| Crystal | Space group | Theory | Estimated band-gap energy [eV] |
|---|---|---|---|
| ScAlSiO5 | No. 15 | ML-DFT-r2SCAN | 5.0 |
| Tl2Zr8Te9 | No. 160 | ML-r2SCAN+rVV10 | 0.0 |